SrYNaSe2S [Cmcm, #63] by ML-r2SCAN and r2SCAN+rVV10 => εs 13.2
CrAsO2 [I4_1/amd, #141] by ML-DFT-HSE06 => estimated Eg 0.00 eV
MnCo3Ni4Si4 (0001) [P6_3/mmc, #194] by an ML model of the study of adsorption in HSE06+D4 (starting from r2SCAN's structures) => energy of adsorption of hydrogen from D4-corrected HSE06 -0.53 eV
Pt(111) (Fm-3m) on top of ZrPtGe(001) (Pnma), lattice match 3 by ML-r2SCAN+rVV10 (remark: this method failed a lab check) => W_sep 4.28 J/m^2
Pb(111)/KBr(110) by ML-r2SCAN+rVV10 (remark: this method failed a lab check) => W_sep 0.26 J/m^2
bismuth in copper at 500 K by ML-DFT-r2SCAN => Gibbs energy of GB segregation -1.04 eV
Nd2MoO6 [P2_1/c, #14], neodymium vacancy hopping, ion charge: 3, path: the easiest by ML-HSE06 on a learned potential's paths => migration energy 1.57 eV
Hf2ZrO [Cmmm], (132) surface by ML-DFT-r2SCAN => vacuum work function 3.75 eV
amorphous Si43Ta28Sr18Al11 oxide by ML-DFT-r2SCAN (remark: a learned potential made the glass) => energy of formation per atom -3.05 eV/atom
Tc3GePt2O9 [Fd-3m, #227], neutral Va_O, O-rich by ML-DFT-r2SCAN => formation energy 3.29 eV
InSe(0001) (P6_3/mmc) covered by CdS(10-10) (P6_3mc), lattice match 2 by ML-r2SCAN+rVV10 with HSE06 band edges => ΔEv (CdS relative to InSe) -0.49 eV
TiSe(10-10) (P6_3/mmc)/YTaO4(001) (P2/c) by ML-r2SCAN+rVV10 with HSE06 band edges (remark: this method failed a lab check) => Schottky barrier to the conduction band 0.85 eV
Zn3Ag3P3Se4S8 [C2, #5] by ML-DFT-r2SCAN => effective mass of electrons 0.88 m_e
Hf2ZrNi2 [P4/mbm, #127] by ML-DFT-r2SCAN => unscreened plasma frequency 2.97 eV
Ti3Mo2 (10-14) [R-3m, #166] by ML-RPBE => C adsorption energy (RPBE) 0.22 eV
Y24Ta3Al11Co12 [Pm, #6] by ML-DFT-r2SCAN => resistivity ρ at 300 K 224 uOhm cm